a-SiO₂/(Pm,Ce)Ox/a-HfO₂ (Pm:Ce = 75:25 in the interlayer)
functional: ML-r2SCAN
remark: a learned potential made the glass; this method failed a lab check; the HfO2 is largely crystalline
ΔVt: -0.53 V

Tc8BC [P-6m2], (11-22) surface
functional: ML-r2SCAN
r2SCAN Ead(CO): -2.5 eV

Y₃Al₅Si [No. 189]
functional: ML-r2SCAN
bare plasma frequency ωpl: 3.6 eV

MoCuGe₂₄Si₃₂P₆ [No. 1]
functional: ML-G0W0 with spin-orbit coupling
estimated VBM–CBM gap: 0.5 eV

NaTl₂F₇ [No. 65]
functional: ML-r2SCAN
effective mass of electrons: 0.5 m0

Ca2CdZnS4 [I-42m], S on Cd's site
functional: ML-r2SCAN+rVV10 with HSE06 band edges
remark: further charges may be stable
E(+1/0) - E_VBM: 0.9 eV

La₄Ti₄N [No. 139]
functional: ML-PBEsol
electron-phonon resistivity at 300 K: 143 micro-ohm cm

hafnium carbodiimide (Hf(CN₂)₂) [No. 15], (1 0 -1) slab
functional: ML-r2SCAN
surface energy σ: 0.5 J m⁻²

Co₂Ga₇N₉ [No. 156]
functional: ML-r2SCAN
shear modulus μ: 95 GPa

La₂Zr₅O₁₃ [No. 146]
functional: ML-r2SCAN
Tr(κL)/3 of the isotopically pure material at 300 K (BTE, r2SCAN functional): 3.0 W m⁻¹ K⁻¹

β-AlIn0.25Ga0.75O3/β-Al1.25In0.25Ga0.5O3 on β-Al0.75Ga1.25O3(−201)
functional: an ML model of a dielectric-dependent hybrid with spin–orbit coupling
remark: this method failed a lab check
Ev(first layer) - Ev(second layer): 0.1 eV

NiSb on Ga2AsSb(110)
functional: ML-r2SCAN with HSE06 band edges
remark: this method failed a lab check
electron injection barrier: 0.2 eV

Sc2Ge2O7 [P21/c], (010) surface
functional: ML-r2SCAN
VBM depth below vacuum: 7.8 eV

GdZnGaSi₂(1 3 1) slab [No. 65]
functional: ML-r2SCAN
work function φ: 4.1 eV

Ca₂CrZnN [No. 123]
functional: ML-r2SCAN
bulk modulus B: 68 GPa

YTa₃O₆(11-22) slab [No. 193]
functional: ML-r2SCAN
VBM depth below vacuum: 3.7 eV

AcAlN₂ [No. 14]
functional: ML-r2SCAN
shear modulus μ: 43 GPa

Pd₄Gd₅Rh [No. 2]
functional: ML-r2SCAN
bulk modulus B: 88 GPa

amorphous Nb2Zr2O9 on InP
functional: ML-r2SCAN with hybrid band edges
remark: a learned potential made the glass; this method failed a lab check
electron barrier height: 1.5 eV

elemental ruthenium (Ru) [No. 194], dilute limit of Si doping
functional: ML-r2SCAN
E_sol relative to the pure solute element: -0.5 eV

film of MgF₂(110) [P4₂/mnm] on MoSe₂(0001) [P6₃/mmc]
functional: ML-r2SCAN+rVV10
remark: this method failed a lab check
work of interfacial separation: 0.2 J m⁻²

film of ZrMo₂(100) [Fd-3m] on Cd(0001) [P6₃/mmc]
functional: ML-r2SCAN+rVV10
remark: this method failed a lab check
work of interfacial separation: 2.8 J m⁻²

Rb₂Sn₄TeBr₈ [No. 87]
functional: ML-HSEsol
estimated VBM–CBM gap: 2.6 eV

BaNa₂Te₂ [No. 2]
functional: ML-r2SCAN+rVV10
estimated VBM–CBM gap: 2.5 eV

RbCl(110) [Fm-3m] grown on HgCdO₂(100) [C2/m]
functional: ML-r2SCAN+rVV10 with HSE06 band edges
Ev(film) - Ev(substrate): -1.6 eV

PbWO₄(101) (scheelite structure)–TiN(001) interface
functional: ML-r2SCAN+rVV10 with HSE06 band edges
electron injection barrier: 0.8 eV

LiAlW₂O₈ [No. 15]
functional: ML-r2SCAN
total (electronic + ionic) dielectric constant: 13

SnSbSe₂ [No. 156]
functional: ML-HSE06
estimated VBM–CBM gap: 0.0 eV

SrCaOsO6 [P312]
functional: ML-r2SCAN
effective mass of holes: 6 m0

Ba2Pr2Zr2Bi2As [C2/m]
functional: ML-r2SCAN+rVV10, quasi-harmonic to first order
r²SCAN orientation-averaged coefficient of linear thermal expansion at 300 K: 11 10⁻⁶/K

CaSn₂Sb [No. 123]
functional: ML-r2SCAN+rVV10
estimated VBM–CBM gap: 0.0 eV

CaNiSn₂O₆(0001) slab [No. 148]
functional: ML-r2SCAN+U+rVV10
VBM depth below vacuum: 4.8 eV